Estimated by a model fitted to DFT

baddeleyite (ZrO2), substitutional P on the Zr site adjacent to a native O interstitial (P_Zr–O_i) by ML-HSE06 hybrid DFT (remark: shallow levels aren't counted) → (3+/2+) CTL above the VBM 0.84 eV
h-BN (#194), substitutional S on the N site adjacent to Mn at an interstitial site (S_N–Mn_i) by ML-HSE06 hybrid DFT → binding energy (isolated defects minus complex) for (S_N-Mn_i)²⁺ formed from S_N⁺ + Mn_i⁺ -1.16 eV
β-Ga2O3, interstitial vanadium diffusion, 2+ charge state by ML-predicted r2SCAN meta-GGA → migration barrier 0.88 eV
bixbyite In2O3 (Ia-3), S on O's site next to a vacancy of O by ML-HSE06 hybrid DFT (remark: shallow levels aren't counted) → (4+/2+) CTL above the VBM 0.95 eV